Estimates from a network trained on simulations for possibly hypothetical materials (not calculations):

1. TiSi2(010) (Cmcm)/cubic LaAlO3(110) junction: ML-r²SCAN+rVV10 shortest film–substrate distance 1.92 Å
2. ZnPdF6(11-20)/CaCl2(100) junction: ML-r²SCAN+rVV10 shortest film–substrate distance 2.15 Å
3. Ta2C(0001)/CsBr(110) junction: ML-r²SCAN+rVV10 shortest film–substrate distance 2.78 Å
4. P4/nmm ThOTe(001) on Immm CsO(011): ML-r²SCAN+rVV10 shortest film–substrate distance 3.73 Å
5. Li3Sb(110)/VIr3(111) junction: ML-r²SCAN+rVV10 shortest film–substrate distance 2.56 Å
6. RbLuS2(10-14)/As2O5(110) junction: ML-r²SCAN+rVV10 shortest film–substrate distance 2.11 Å
7. Nb3Si2(100)/CaO(100) junction: ML-r²SCAN+rVV10 shortest film–substrate distance 2.10 Å
8. Fm-3m VH2(111) on F-43m CdSe(110), fit 3: ML-r²SCAN+rVV10 shortest film–substrate distance 2.24 Å
9. GaP(110)/MnTiO3(01-12) junction: ML-r²SCAN+rVV10 shortest film–substrate distance 1.88 Å
10. CdCN2(01-12)/AgLaOS(001) junction: ML-r²SCAN+rVV10 shortest film–substrate distance 2.32 Å
11. cubic SrZrO3(110)/InS(010) junction: ML-r²SCAN+rVV10 shortest film–substrate distance 2.09 Å
12. Sc5Ge3(10-10)/LaCuOS(001) junction, fit 2: ML-r²SCAN+rVV10 shortest film–substrate distance 2.35 Å
13. TiO2(100) (P42/mnm)/V2O5(001) junction: ML-r²SCAN+rVV10 shortest film–substrate distance 2.43 Å
14. GaAs(110)/Te(10-10) junction: ML-r²SCAN+rVV10 shortest film–substrate distance 2.72 Å
15. NaH(100)/NbO2(100) junction: ML-r²SCAN+rVV10 shortest film–substrate distance 2.00 Å
16. PdS(101)/K(100) junction: ML-r²SCAN+rVV10 shortest film–substrate distance 2.84 Å